At the ML-r2SCAN level, the (331) surface of HfTaCo4 [F-43m] shows an E_vac − EF of 4.23 eV.
According to ML-r2SCAN, the (20-3) surface of Y4Ni2Zn3 [P2/m] has an E_vac − EF of 3.33 eV.